| Crystal | Symmetry | Case | Functional | Migration barrier [eV] |
|---|---|---|---|---|
| HgMgTe2 | I-42d, No. 122 | Mg diffusion via vacancies, ion charge: 2, path: the easiest | ML-r2SCAN+rVV10 on a learned potential's paths | 0.83 |